# Properties predicted by machine learning for real and hypothetical materials (not calculations)

With ML-r²SCAN, we obtain for Zr8P3N3S2 (P-3m1) an unscreened free-carrier plasma energy ħω_p of 2.7 eV.
With ML-r²SCAN, we obtain for IrTiCa (#129) an unscreened free-carrier plasma energy ħω_p of 3.0 eV.